P42/nmc HfO2(101) on P63mc BeO(11-20) by ML-r2SCAN+rVV10 with HSE06 band edges → conduction band offset ΔE$_c$ (positive if lower in the substrate) -3.0 eV
trigonal CaSb$_2$O$_6$(10$\bar{1}$2)/scheelite-type SrZnF$_4$(001) heterostructure by ML-r2SCAN+rVV10 with HSE06 band edges → conduction band offset ΔE$_c$ (positive if lower in the substrate) -1.5 eV
P-4m2 InGaSb2(100) [zincblende (110)] on I-42d AgGaS2(101) by ML-r2SCAN+rVV10 with HSE06 band edges → conduction band offset ΔE$_c$ (positive if lower in the substrate) -0.8 eV
cubic BaO(100)/orthorhombic ScAlN$_2$(010) [wurtzite (10-10)] heterostructure by ML-r2SCAN+rVV10 with HSE06 band edges → conduction band offset ΔE$_c$ (positive if lower in the substrate) -2.2 eV
hexagonal AlN(10$\bar{1}$0)/monoclinic HfSe$_3$(001) heterostructure by ML-r2SCAN+rVV10 with HSE06 band edges → conduction band offset ΔE$_c$ (positive if lower in the substrate) 4.1 eV
trigonal BaZnO$_2$(01$\bar{1}$2)/γ-Bi$_2$MoO$_6$(100) heterostructure by ML-r2SCAN+rVV10 with HSE06 band edges → conduction band offset ΔE$_c$ (positive if lower in the substrate) 1.3 eV
cubic YNiBi(110)/cubic YN(100) heterostructure by ML-r2SCAN+rVV10 with HSE06 band edges → conduction band offset ΔE$_c$ (positive if lower in the substrate) 0.4 eV
rhombohedral La$_4$Ti$_3$O$_{12}$(01$\bar{1}$2)/rhombohedral Bi$_2$Te$_2$Se(0001) heterostructure by ML-r2SCAN+rVV10 with HSE06 band edges → conduction band offset ΔE$_c$ (positive if lower in the substrate) 3.3 eV
monoclinic Al$_2$O$_3$(100)/tetragonal CuAlS$_2$(110) heterostructure by ML-r2SCAN+rVV10 with HSE06 band edges → conduction band offset ΔE$_c$ (positive if lower in the substrate) 1.0 eV
cubic Ge(100)/hexagonal SrAgP(10$\bar{1}$2) heterostructure by ML-r2SCAN+rVV10 with HSE06 band edges → conduction band offset ΔE$_c$ (positive if lower in the substrate) -0.1 eV
tetragonal SnO(001)/orthorhombic Y$_3$GaO$_6$(110) heterostructure by ML-r2SCAN+rVV10 with HSE06 band edges → conduction band offset ΔE$_c$ (positive if lower in the substrate) -3.0 eV
Fm-3m NaI(100) on P3121 GeO2(10-11) by ML-r2SCAN+rVV10 with HSE06 band edges → conduction band offset ΔE$_c$ (positive if lower in the substrate) 1.8 eV
C2/m Y2Si2O7(110) on Pnma Sr3GeO(100) by ML-r2SCAN+rVV10 with HSE06 band edges → conduction band offset ΔE$_c$ (positive if lower in the substrate) 0.5 eV
rhombohedral Bi$_2$Te$_3$(0001)/tetragonal La$_2$O$_2$Te(101) heterostructure by ML-r2SCAN+rVV10 with HSE06 band edges → conduction band offset ΔE$_c$ (positive if lower in the substrate) -3.2 eV
perovskite PrScO$_3$(001)/orthorhombic Ta$_3$N$_5$(110) heterostructure by ML-r2SCAN+rVV10 with HSE06 band edges (remark: 4f levels left out) → conduction band offset ΔE$_c$ (positive if lower in the substrate) 2.1 eV
tetragonal BaWO$_4$(001)/orthorhombic SrCaSi(001) heterostructure by ML-r2SCAN+rVV10 with HSE06 band edges → conduction band offset ΔE$_c$ (positive if lower in the substrate) 0.3 eV
R-3m KErS2(0001) on Pnma SrSnO3(010) by ML-r2SCAN+rVV10 with HSE06 band edges (remark: 4f levels left out) → conduction band offset ΔE$_c$ (positive if lower in the substrate) 1.6 eV
cubic GaN(100)/monoclinic BiSe$_2$(100) heterostructure by ML-r2SCAN+rVV10 with HSE06 band edges → conduction band offset ΔE$_c$ (positive if lower in the substrate) 0.5 eV
tetragonal CsAgO(100)/orthorhombic SrSi$_6$N$_8$(010) heterostructure by ML-r2SCAN+rVV10 with HSE06 band edges → conduction band offset ΔE$_c$ (positive if lower in the substrate) -1.6 eV
monoclinic Ta$_2$O$_5$(110)/chalcopyrite MgGeAs$_2$(001) heterostructure by ML-r2SCAN+rVV10 with HSE06 band edges → conduction band offset ΔE$_c$ (positive if lower in the substrate) -0.2 eV
P42/nmc ZrO2(101) on F-43m InAs(111)A by ML-r2SCAN+rVV10 with HSE06 band edges → conduction band offset ΔE$_c$ (positive if lower in the substrate) 1.6 eV
monoclinic CaTiSiO$_5$(100)/monoclinic NdCuS$_2$(001) heterostructure by ML-r2SCAN+rVV10 with HSE06 band edges (remark: 4f levels left out) → conduction band offset ΔE$_c$ (positive if lower in the substrate) -0.5 eV
cubic BAs(110)/trigonal BaMg$_2$Bi$_2$(0001) heterostructure by ML-r2SCAN+rVV10 with HSE06 band edges → conduction band offset ΔE$_c$ (positive if lower in the substrate) 0.4 eV
P21/c LaTaO4(001) on P63/mmc BN(0001) by ML-r2SCAN+rVV10 with HSE06 band edges → conduction band offset ΔE$_c$ (positive if lower in the substrate) -1.0 eV